Learned estimates of DFT results for real and hypothetical materials (not first-principles results):

Calculations on HVO₃ (C2/c, no. 15) with ML-r2SCAN (remark: without LO-TO splitting) yield a top zone-centre optical mode of 3211 cm⁻¹.
Calculations on the Cd₀.₆₈₇₅Zn₀.₃₁₂₅Se–Cd₀.₁₈₇₅Mg₀.₈₁₂₅S₀.₂₅Se₀.₇₅ heterointerface (substrate: Zn₀.₃₇₅Cd₀.₆₂₅Se(001)) with ML-HSE06 with spin–orbit coupling (remark: this method failed a lab check) yield a conduction band offset ΔEc (positive if lower in Zn₀.₃₁₂₅Cd₀.₆₈₇₅Se) of 0.8 eV.
Calculations on WC (P-6m2) with ML-r2SCAN yield an orientation-averaged linear expansion coefficient α(300 K) of 4 10⁻⁶/K.
Calculations on TaCr₂N (P6̄m2, no. 187) with ML-r2SCAN yield an estimated band-gap energy of 0.0 eV.
Calculations on the In₀.₈₁₂₅Ga₀.₁₈₇₅As₀.₄₃₇₅P₀.₅₆₂₅–Zn₀.₆₈₇₅Hg₀.₃₁₂₅Se heterointerface (substrate: InP(001)) with ML-HSE06 with spin–orbit coupling (remark: this method failed a lab check) yield a conduction band offset ΔEc (positive if lower in In₀.₈₁₂₅Ga₀.₁₈₇₅As₀.₄₃₇₅P₀.₅₆₂₅) of -0.1 eV.
With ML-r2SCAN+rVV10 with HSE06 band edges, we obtain for Fe on Er's site in Er2HgO4 (Fd-3m) (in the growth that favours it most) (remark: further charges may be stable) a defect formation energy at mid-gap of 1.1 eV.
With ML-r2SCAN+rVV10, we obtain for Mg3TeP2Se6 (P1) a formation energy per atom of -0.7 eV atom⁻¹.
With ML-r2SCAN, we obtain for Na5GdO4 (Immm) a compression modulus of 64 GPa.
With ML-RPBE, we obtain for the (011̄2) surface of Th₂CsAs₃ (P3̄m1, no. 164) a *OH adsorption energy ΔE from RPBE of -0.6 eV.
Calculations on TcBaAg₂₃Sb₇O₃₂ (C2, no. 5) with ML-HSE06 yield an estimated band-gap energy of 0.8 eV.
With ML-r2SCAN, we obtain for N-doped Al at 550 K a ΔG_seg (bulk → GB) of -0.4 eV.
Calculations on amorphous Si88Sr12 oxide with an ML model of a learned potential yield a ρ_mass of 2.5 g cm⁻³.
With ML-r2SCAN, we obtain for amorphous SiO2/HfO2 with an oxide layer of Ho (remark: a learned potential made the glass; this method failed a lab check; the HfO2 is largely crystalline) a Vth shift of -0.34 V.
Calculations on amorphous AuWTe (atomic ratio Au:W:Te = 28:23:49) with ML-r2SCAN+rVV10 (remark: a learned potential made the glass) yield an E_form of 0.0 eV atom⁻¹.
Calculations on P63/mmc MnBi(10-10) on P21/c Ba2Bi2O5(100) with ML-r2SCAN+rVV10 (remark: this method failed a lab check) yield a work of separation (WoS) of 0.7 J/m².
Calculations on the (107) surface of Ni4Zn3Ga (I4/mmm) with ML-r2SCAN yield a work function of 4.8 eV.